SiO₂(100) (P4₁2₁2) on a tetragonal NiF₂(100) substrate by ML-r2SCAN+rVV10 with HSE06 band edges → valence-band edge of the film above that of the substrate -0.42 eV
SrCrF₅ (strontium chromium fluoride) (P2₁2₁2₁, orthorhombic) by ML-r2SCAN+U and HSE06 → low-frequency dielectric constant 7.1
Si₀.₁₂₅Ge₀.₈₁₂₅Sn₀.₀₆₂₅/SiGe (75% Ge) heterojunction grown on Ge(001) by ML-HSE06 with spin–orbit coupling (remark: this method failed a lab check) → conduction-band edge of the second layer above that of the first layer -0.11 eV
CuMg₂InS₄ (copper magnesium indium sulfide) (Pmn2₁, orthorhombic), Zn substitutional on Cu by an ML model of the study of a defect (r2SCAN, against HSE06's band edges) (remark: further charges may be stable) → ΔE_f of the defect at midgap under optimal growth conditions for its formation 0.06 eV
Nb5Fe4Pd (P4/mmm) by ML-r²SCAN → estimated E_g 0.00 eV
Sn₂TiGeO₈ (211) (I4̄2m, tetragonal) by ML-r²SCAN → surface energy per unit area 1.29 J/m²
FeB₄/GaN(101̄0) by ML-r²SCAN → interfacial energy per unit area (γ_int) 2.12 J/m²
BaPd2S4 (P21/m), F on S's site, in the growth that favours it most by ML-r2SCAN with HSE06 band edges (remark: further charges may be stable) → defect formation energy E^f for a mid-gap Fermi level 1.60 eV
amorphous Si67Fe28Sr5 oxynitride with 26% N by ML-r2SCAN+rVV10 (remark: a learned potential made the glass) → energy of formation -2.25 eV/atom
cubic NaI(100) on a cubic GaP(110) substrate by ML-r2SCAN+rVV10 with HSE06 band edges → valence-band edge of the film above that of the substrate -1.04 eV
Ag₈ZnAl₂ intermetallic (C2/m, monoclinic) by ML-r²SCAN → plasma energy ħω_p 7.18 eV
InI₃ (indium iodide) (R3̄, rhombohedral), Y substitutional on In by ML-r2SCAN+rVV10 with HSE06 band edges (remark: further charges may be stable) → (0/-1) thermodynamic transition level above the valence band edge 2.63 eV
SrAl₂As₂ (strontium aluminum arsenide) (P6₃/mmc, hexagonal), As self-interstitial by ML-r2SCAN with HSE06 band edges (remark: further charges may be stable) → (0/-1) thermodynamic transition level above the valence band edge 0.14 eV
BaCa₂Cu₂Mo₂S₇ (P4/nmm, tetragonal) by ML-r2SCAN+rVV10 → effective mass (holes) 1.43 m₀
CaCu₂SnO₄ (calcium copper tin oxide) (C2/m, monoclinic), neutral vacant Cu site, Cu-rich limit by ML-r²SCAN → energy of formation 1.08 eV
Ag₃NbTe₄ (silver niobium telluride) (P4̄3m, cubic), Ni substitutional on Ag by ML-r2SCAN+rVV10 with HSE06 band edges (remark: further charges may be stable) → (+1/0) thermodynamic transition level above the valence band edge 0.12 eV
BiCuW₂O₈ (bismuth copper tungsten oxide) (C2/m, monoclinic) by ML-r2SCAN+rVV10 → shear modulus 47.2 GPa
orthorhombic Ta₃N₅(110) covered by cubic In₂O₃(100) by ML-r2SCAN+rVV10 (remark: this method failed a lab check) → interfacial work of separation 1.99 J/m²
crystalline CuNb on amorphous Al2O3 by ML-r²SCAN (remark: a learned potential made the glass; this method failed a lab check) → effective work function of the metal on the dielectric 4.02 eV
Te₁₀Mo₃W₂ (Ama2, orthorhombic), Te self-interstitial, at the allowed chemical potentials that minimize its formation energy by ML-r2SCAN+rVV10 with HSE06 band edges (remark: further charges may be stable) → defect formation energy E^f for a mid-gap Fermi level 2.88 eV
AlGaSb (37.5% Al)/Zn₀.₁₂₅Mg₀.₈₇₅S₀.₃₇₅Te₀.₆₂₅ heterojunction grown on CdTe(110) by ML-HSE06 with spin–orbit coupling (remark: this method failed a lab check) → valence-band edge of the first layer above that of the second layer 1.35 eV
ScAsS (104̄) (P2₁/m, monoclinic) by ML-GGA-PBEsol → surface energy per unit area 0.63 J/m²
Ir(001)/zircon-type YPO₄(100) stack by ML-r2SCAN+rVV10 (remark: this method failed a lab check) → interfacial work of separation 1.02 J/m²
single-layer WS₂ contacted by TiS₂ by ML-r2SCAN+rVV10 with HSE06 band edges (remark: this method failed a lab check) → Schottky barrier Φ_n 1.90 eV